{"formula": "Zr7Ta7Co2Ni5Pt14", "sg": "R-3m", "xc": "ML-r²SCAN", "formation enthalpy [eV per atom]": -0.76}